Formula; Symmetry; Theory; Result
RbHgPuSe3; Cmcm; ML-r²SCAN+rVV10; predicted band gap 0.55 eV
LaRuSn₃; I4mm; ML-r2SCAN meta-GGA; formation energy -0.51 eV per atom